ML-r2SCAN predicts that PuO2 (Fm-3m) has an ε(0) of 21.

ML-HSE06 gives Rb3NiO3 (R3) an estimated band gap of 3.0 eV.

ML-r2SCAN predicts that IrNi5 (Cmmm) has an estimated band gap of 0.0 eV.

ML-r2SCAN+rVV10 predicts that Mg(0001) on Ti-ended Ti2AlC(0001) (211 MAX structure) (remark: this method failed a lab check) has an interfacial cleavage energy of 2.7 J m⁻².

ML-r2SCAN+rVV10 predicts that a (21-30)-oriented Cu4Sn3As surface (P3m1) has a surface energy σ of 0.9 J m⁻².

ML-r2SCAN with HSE06's shift predicts that a-Ag0.04Ge0.12Te0.15Se0.69 (remark: a learned potential made the glass; this method failed a lab check) has an estimated optical band gap (Tauc) of 1.1 eV.

ML-r2SCAN+U+rVV10 gives FeNiIO6 (Imma) a bulk modulus B0 of 143 GPa.

ML-r2SCAN with HSE06 band edges predicts that magnesium replacing zinc in K3Zn2F7 (I4/mmm) (remark: further charges may be stable) has an E(0/-) - E_VBM of 6.3 eV.